# Machine-learning estimates for known or invented materials (not first-principles results)

We ran ML-r²SCAN on TlO2H (space group #62) and found that its ion-clamped dielectric constant (r²SCAN) is 5.67. When In2Mg9YN9 (space group #2) is calculated with ML-r²SCAN, the ion-clamped dielectric constant (r²SCAN) is 5.69. We ran ML-r²SCAN+U and HSE06 on TaW5O20N (space group #8) and found that its optical dielectric constant is 4.50. We ran ML-HSE06, on the structure from r²SCAN+rVV10 on ZnGeTe2 (space group #186) and found that its high-frequency dielectric constant (HSE06) is 13.7.